Li₂TlAsS₄ (P3, no. 143) by ML-r2SCAN+rVV10 → formation energy from the elements -0.8 eV atom⁻¹
amorphous Si69La31 oxide by an ML model of a learned potential → mass density 3.6 g/cm³
a-SiO₂/a-HfO₂ interface with Ga–Pb oxide interlayer (cation ratio 75:25) by ML-r2SCAN meta-GGA (remark: a learned potential made the glass; this method failed a lab check; the HfO2 is largely crystalline) → threshold voltage shift ΔVth -0.27 V
amorphous Sb92Y8 oxynitride with 37% N by ML-HSE06 hybrid DFT (remark: a learned potential made the glass) → estimated band gap (tail states included) 2.6 eV